Estimated by a model fitted to DFT

zinc-blende BAs, +2 state of Be_B bound to a nearest-neighbour B vacancy | estimated r2SCAN | migration enthalpy: 3.13 eV
Ga2O3 (space group C2/m), vanadium migration by the interstitial mechanism, β-phase, charge +1 | surrogate r2SCAN | migration barrier: 0.64 eV